Estimated by a model fitted to DFT

Task: estimate the estimated r2SCAN+rVV10 result for Ba$_2$ZrO$_4$ (001) [I4/mmm] covered by GeO$_2$ (110) [P4$_2$/mnm].
Answer: interface separation energy 0.92 J/m^2

Task: estimate the estimated r2SCAN+rVV10 result for ReO$_3$ (110) covered by Be (0001) (remark: this method has passed no lab check, and failed one on pairs that react).
Answer: work of interfacial separation per unit area 2.01 J/m^2

Q: What does estimated r2SCAN+rVV10 give for Mn$_2$Au (103) [I4/mmm] covered by Pd$_7$Se$_4$ (110) [P2$_1$2$_1$2]?
A: The interface separation energy is 2.43 J/m^2.

Q: What does estimated r2SCAN+rVV10 give for Pt$_2$Si$_3$ (0001) [P6$_3$/mmc] covered by SrHg (111) [Pm$\bar{3}$m]?
A: The interface separation energy is 1.71 J/m^2.